Estimates for ideal, clean interfaces

With ML-r²SCAN+rVV10, we obtain for β′-NbRu(101) on cubic LaZn(111) a work per unit area to separate the interface into two free surfaces of 2.9 J m⁻².
Calculations on Sn(100) on CaWO4(001) (scheelite structure) with ML-r²SCAN+rVV10 (remark: this method failed a lab check: a work of adhesion's change between two substrates) yield a reversible work per unit area to separate the interface into two free surfaces of 0.3 J m⁻².
With ML-r²SCAN+rVV10, we obtain for hexagonal MgB₂(101̄0) on hexagonal MoTe₂(0001) (remark: this method failed a lab check: work of separation) a work per unit area to separate the interface into two free surfaces of 0.9 J m⁻².
Calculations on CsCl-type HoHg(100) on scheelite CaWO₄(001) with ML-r²SCAN+rVV10 (remark: this method failed a lab check: work of separation) yield a work per unit area to separate the interface into two free surfaces of 2.4 J m⁻².
With ML-r²SCAN+rVV10, we obtain for tetragonal CaHCl(001) on tetragonal NiSi₃P₄(100) a work per unit area to separate the interface into two free surfaces of 0.3 J m⁻².
With ML-r²SCAN+rVV10, we obtain for Ir(001) on MoN(0001) (δ-MoN structure) (remark: this method has passed no lab check, and failed one on pairs that react) a reversible work per unit area to separate the interface into two free surfaces of 4 J m⁻².